Surrogate-model predictions for known or invented materials (not simulated directly).

Crystal, Symmetry, Theory, Plasma energy ħω_p [eV]
Sc6Ti9Ir4Ru5Rh6, P4/mmm, ML-r²SCAN, 3.52
Ti12Ga4CuRh, I4/mmm, ML-r²SCAN, 2.13
Ir2HfGa, I4/mmm, ML-r²SCAN, 5.48
Pt3Ga2Bi, Cmcm, ML-r²SCAN, 5.35